{"compound": "Mg4GeSe3", "space_group": "Cmmm", "system": "(111) surface", "method": "ML-r²SCAN+rVV10", "E_surf [J m⁻²]": 0.56}
{"compound": "tetragonal TbAgTe₂ (terbium silver telluride)", "space_group": "P4̄2₁m", "system": "(100) face", "method": "ML-r²SCAN+rVV10", "E_surf [J m⁻²]": 0.62}